Machine-learning estimates for materials that may not exist (not calculations)

At the ML-r2SCAN+rVV10 level, Rb2ICl5 (P4/mmm) shows a hole mass (along c) of 2.48 m_e.
According to ML-r2SCAN shifted to the HSE06 gap, U2TlO7 (R-3m) has an onset of direct absorption at 1 per μm of 2.64 eV.
At the ML-r2SCAN+rVV10 level, hexagonal Tm(10-11)/orthorhombic GeSe(100) shows an interface dipole of -0.50 eV.
At the ML-r2SCAN level, PdNi2Si4 (No. 166) shows a reflectance (633 nm) of 47.5 %.
According to ML-r2SCAN, C24H20Br2O6 (No. 2) has an electron polaron binding of 133 meV.
At the ML-r2SCAN level, SrMg2GeGa (No. 107) shows an interband ε2 (0.5 eV) of 7.1.
According to ML-r2SCAN+SOC, C28H22Ag2Cl2O8 (No. 2) has a r2SCAN gap with the coupling of 2.05 eV.
According to ML-r2SCAN+rVV10, Sr2ZnTeO6 (P21/c) has a net magnetic moment of 0.000 μB/atom.